Compound  Symmetry  Case  Method  Remark  Result
InxGa1−xP (x = 0.5)/GaP heterojunction on ZnS(110)  -  -  ML-HSE06 with spin–orbit coupling  this method failed a lab check  conduction band offset (GaP relative to In0.5Ga0.5P) 0.33 eV
amorphous Lu60Bi40 oxide  -  -  ML-r²SCAN  a learned potential made the glass  ε_s 19.1
Ge3TeSe2  P3m1  Co on Ge's site  ML-r2SCAN+rVV10 with HSE06 band edges  further charges may be stable  E(1-/0) - E_VBM 0.28 eV
tetragonal Ag2TaAl  P4/mmm, No. 123  -  ML-r²SCAN  -  free-carrier plasma frequency 5.62 eV
Ag8Zn2Al  C2/m  neutral Zn vacancy, Zn-rich  ML-r²SCAN  -  E_form 0.74 eV
ZrSiSe–monolayer MoS2 interface  -  -  ML-r2SCAN+rVV10 with HSE06 band edges  this method failed a lab check  barrier height Φ_Bn 0.81 eV
a-P7Se93  -  -  ML-r2SCAN+rVV10  a learned potential made the glass  ρ 4.07 g cm⁻³
NaxAg1−xTaO3 (x = 0.5)/PbSnxTi1−xO3 (x = 0.25) heterojunction on SrTiO3(001)  -  -  an ML model of a dielectric-dependent hybrid with spin–orbit coupling  this method failed a lab check  conduction band offset (PbSn0.25Ti0.75O3 relative to Na0.5Ag0.5TaO3) -0.42 eV